Rough figures, taken from calculations and perturbed at random

| Compound | Space group | System | Theory | Result |
|---|---|---|---|---|
| HfZrO4 | Pc | carbon in place of one oxygen atom, an ordered alloy | approximate HSE06 | E(+2/-2) − E_VBM 2.62 eV |
| monoclinic ZrO2 | - | Si_Zr substitution paired with an O atom at an interstitial site | approximate HSE06 | binding energy of the -2 complex 0.78 eV |
| zinc-blende CdTe | F-43m | I_Te-V_Cd pair | approximate HSE06 | binding energy of the -1 complex 0.84 eV |
| bulk 2H-WS2 | - | N_S-V_W pair | approximate HSE06 | binding energy (positive if they attract) (Fermi level at mid-gap) -0.58 eV |
| wurtzite ZnO | - | nearest-neighbour pair of substitutional Ag on the Zn site and N substituting for O | approximate HSE06 | binding energy of the 0 complex 1.02 eV |
| wurtzite GaN | - | nearest-neighbour pair of S at a site normally held by N and the C_N substitutional defect | approximate HSE06 | binding energy of the neutral pair 3.18 eV |
| bixbyite Y2O3 | - | complex of substitutional silicon on the yttrium sublattice and a hydrogen interstitial | approximate HSE06 | binding energy in the neutral charge state 3.3 eV |
| m-HfO2 | - | Nb substituting for Hf immediately neighbouring substitutional In on the Hf site | approximate HSE06 | complex binding energy, In_Hf(-1) + Nb_Hf(+1) → In_Hf–Nb_Hf(0) 0.12 eV |
| zinc-blende AlAs | - | -3 state of Al-site La with an adjacent Al vacancy | approximate r2SCAN | migration energy (in all three dimensions) 2.46 eV |
| litharge-type SnO | - | K substituting for Sn next to substitutional Y on the Sn sublattice | approximate HSE06 | binding energy for all-neutral constituents 1.31 eV |
| rhombohedral perovskite LaAlO3 | - | F on O's site next to Hf on Al's site | approximate HSE06 | binding energy when E_F lies at mid-gap -0.7 eV |
| beta-Ga2O3 | C2/m | one Li atom in place of a host Ga atom next to N at a site normally held by O | approximate HSE06 | energy lowering upon pairing, Li_Ga(0) + N_O(+1) → Li_Ga–N_O(+1) 2.83 eV |